Estimates for ideal, clean interfaces

| Compound | Method | Remark | Interface separation energy [J m-2] |
|---|---|---|---|
| Nb$_3$Te$_4$(10$\bar{1}$0)/GeSe(001) interface | estimated r²SCAN+rVV10 | this method failed a lab check: work of separation | 0.89 |
| Fe(110)/MgWO$_4$(010) interface | estimated r²SCAN+rVV10 | this method failed a lab check: work of separation | 1.03 |
| Au(110)/BP(110) interface | estimated r²SCAN+rVV10 | this method failed a lab check: work of separation | 1.83 |
| WC(10$\bar{1}$0)/VB(010) interface | estimated r²SCAN+rVV10 | - | 6.74 |
| Pm-3m TmAu(110) on F-43m LiZnN(110) | estimated r²SCAN+rVV10 | this method failed a lab check: work of separation | 2.66 |
| I41md TaP(101) on I-42m Cu2HgGeS4(103) | estimated r²SCAN+rVV10 | this method failed a lab check: work of separation | 1.92 |
| orthorhombic CaSnO$_3$(010)/tetragonal PbTiO$_3$(100) interface | estimated r²SCAN+rVV10 | - | 2.85 |
| Ni$_3$B(010)/TiAl(101) interface | estimated r²SCAN+rVV10 | - | 5.14 |
| rhombohedral LaAlO$_3$(10$\bar{1}$1)/HfS$_2$(0001) interface | estimated r²SCAN+rVV10 | - | 0.29 |
| Pd$_7$Se$_4$(110)/Be$_2$C(111) interface | estimated r²SCAN+rVV10 | this method failed a lab check: work of separation | 1.6 |
| I41/amd Mo2N(101) on Fm-3m RbI(110) | estimated r²SCAN+rVV10 | this method failed a lab check: work of separation | 0.48 |
| Pt$_2$Si$_3$(0001)/Zr$_2$Si(001) interface | estimated r²SCAN+rVV10 | - | 3.79 |